| Formula | Space group | System | Theory | E_f [eV] |
|---|---|---|---|---|
| ZrTi3N3 | C2/m | neutral V_{N} center, N-rich chemical potentials | ML-DFT (r2SCAN) | 3.8 |
| NiTi35O36 | P4/mmm | neutral V_{O} center, O-rich chemical potentials | ML-DFT (r2SCAN) | 4.7 |